Estimates, from a fitted model

compound | ML-estimated stiffness coefficient C44 [GPa]
Sr3Co2Sn15 26
Ga2Ti2O7 67
Eu5Ga8 32
Ba6Ho2Zr4O17 78
Co0.051Pd0.949 79
Cu0.3Ni0.7N3 (I41/amd, #141) 23
MgBr 13
Ta3CoMn2O 110
Lu0.6Zr0.4 31
B2SiS5 10
In2As 20
TmGd3Ge3O12 45
NbPt1.63F0.37 110
Ba10Ga17 21
Nb3.86Si0.14 23
germanium carbide (GeC) 180
Zn0.74Fe0.18Sr0.0016Mg0.0784Al1.99O4 (Fd-3m, #227) 150
LaSe3 22
Al0.4Sc0.6N 150
K2SBr6 9
Al0.8Pt6.32Mo0.0528W0.8272 110
(NLi4)2PdBr6 (Fm-3m, #225) 17
K2AgBiCl6 (Fm-3m, #225) 7.5
Ir0.1Pt0.9 90
Ti0.8189Cr0.0431Nb0.238Al0.9 90